Estimated by a model fitted to DFT

## BAs (F-43m), Au migration by the interstitial mechanism, zinc-blende, charge -1
ML-estimated r2SCAN results
migration barrier: 1.31 eV

## HfO2 (Pca21), P migration by the vacancy mechanism, polar orthorhombic, on Hf's site, paired with a vacancy of Hf, charge -3
ML-estimated HSE06 results
migration barrier: 3.69 eV

## 3C-SiC, silicon-vacancy-assisted migration of silicon-site arsenic, q = -2
ML-predicted r2SCAN results
migration barrier: 3.6 eV

## wurtzite AlN, migration of the selenium interstitial, q = 0
ML-r2SCAN results
migration barrier: 1.37 eV

## monoclinic ZrO$_{2}$, migration of the platinum interstitial, q = +4
ML-r2SCAN results
migration barrier: 3.48 eV

## HfSiO4 (I41/amd), Mo migration by the interstitial mechanism, zircon-type, charge +4
ML-r2SCAN results
migration barrier: 1.12 eV

## bulk 2H-WSe$_{2}$, migration of the scandium interstitial, q = +3
ML-predicted r2SCAN results
migration barrier: 1.41 eV

## zinc blende GaAs, migration of the tungsten interstitial, q = 0
ML-estimated r2SCAN results
migration barrier: 1.24 eV